ML-r2SCAN meta-GGA gives C4O2Ti5 [R-3m] a resistivity at 300 K of 61 μΩ cm.
ML-r2SCAN meta-GGA predicts that GaGe2Nd2 [P4/mbm] has a resistivity at 300 K of 56 μΩ cm.
ML-r2SCAN meta-GGA gives Sc2Nb5C5 [P-1] a resistivity at 300 K of 44.2 μΩ cm.
ML-r2SCAN meta-GGA gives AsCeNiO [P4/nmm] a resistivity at 300 K of 58 μΩ cm.
ML-r2SCAN meta-GGA gives Ag2La8N5Nb3Ru [P-1] a resistivity at 300 K of 121 μΩ cm.
ML-r2SCAN meta-GGA predicts that P4TaTi3 [Pm-3m] has a resistivity at 300 K of 26.6 μΩ cm.
ML-r2SCAN meta-GGA gives Ba2N6TaZnZr2 [Cmcm] a resistivity at 300 K of 81 μΩ cm.
ML-r2SCAN meta-GGA predicts that B2CeFe2 [I4/mmm] has a resistivity at 300 K of 34.8 μΩ cm.
ML-r2SCAN meta-GGA gives PSe4V5 [Immm] a resistivity at 300 K of 99 μΩ cm.
ML-r2SCAN meta-GGA predicts that MoPd10Se [C2/m] has a resistivity at 300 K of 48 μΩ cm.
ML-PBEsol with spin–orbit coupling gives CoMnS4 [P21/c] a resistivity at 300 K of 64 μΩ cm.
ML-DFT (PBEsol) predicts that GeMn [P6/mmm] has a resistivity at 300 K of 26.4 μΩ cm.
ML-r2SCAN meta-GGA predicts that AlNiPb [P63/mmc] has a resistivity at 300 K of 15.6 μΩ cm.
ML-PBEsol with spin–orbit coupling gives BGe [P63/mmc] a resistivity at 300 K of 9.5 μΩ cm.
ML-r2SCAN meta-GGA gives Ba7C36Ga6 [P-62m] a resistivity at 300 K of 14.7 μΩ cm.
ML-r2SCAN meta-GGA predicts that AuC2Zr4 [Cmcm] has a resistivity at 300 K of 50 μΩ cm.
ML-r2SCAN meta-GGA predicts that CrPd3Cu2 [Cmmm] has a resistivity at 300 K of 22.7 μΩ cm.
ML-r2SCAN meta-GGA gives YCoGe [P4/nmm] a resistivity at 300 K of 46.3 μΩ cm.
ML-r2SCAN meta-GGA predicts that InRu2Si [P4/mmm] has a resistivity at 300 K of 6.4 μΩ cm.
ML-r2SCAN meta-GGA gives AuSn2Sb [R3m] a resistivity at 300 K of 19.5 μΩ cm.
ML-r2SCAN meta-GGA predicts that Ge4MgY [F-43m] has a resistivity at 300 K of 45.4 μΩ cm.
ML-r2SCAN meta-GGA gives Cr4In2Sc13Ta5Ti2 [C2/m] a resistivity at 300 K of 195 μΩ cm.
ML-r2SCAN meta-GGA predicts that Er2Ga3O [Pmm2] has a resistivity at 300 K of 40.5 μΩ cm.
ML-r2SCAN meta-GGA predicts that AgBaMgPt [R3m] has a resistivity at 300 K of 17.4 μΩ cm.
ML-r2SCAN meta-GGA gives fluorite-type H2Rh a resistivity at 300 K of 8.4 μΩ cm.
ML-r2SCAN meta-GGA predicts that CaGa2Ge2Zn2 [P-3m1] has a resistivity at 300 K of 30.3 μΩ cm.
ML-r2SCAN meta-GGA gives Ni9Si5 [P-3m1] a resistivity at 300 K of 23.3 μΩ cm.
ML-r2SCAN meta-GGA predicts that Al2CuMn [Pmmm] has a resistivity at 300 K of 15.4 μΩ cm.
ML-r2SCAN meta-GGA predicts that Al12Mn4Sc2Ti2Yb [P-6] has a resistivity at 300 K of 60 μΩ cm.
ML-r2SCAN meta-GGA gives Ta2Te3 [C2/m] a resistivity at 300 K of 211 μΩ cm.
ML-r2SCAN meta-GGA predicts that BaAgMg [P-6m2] has a resistivity at 300 K of 31.5 μΩ cm.
ML-r2SCAN meta-GGA predicts that PmSe2Sn2 [P-3m1] has a resistivity at 300 K of 67 μΩ cm.